Estimates, from a fitted model

Each compound, then its ML-estimated band gap [eV]
SnTe0.97F0.03 is 0.26
CuBiP2S6 is 1.5
Fm-3m La0.92Y0.08H3 is 2.0
P4/nmm LuOAsSe2 is 1.1
Cd0.74Hg0.26Se is 0.9
Cr2Cd3AgSbS9 is 1.3
Ba6Zr2Al6S19 is 3.0
HgSb1.2Bi0.8S4 is 1.5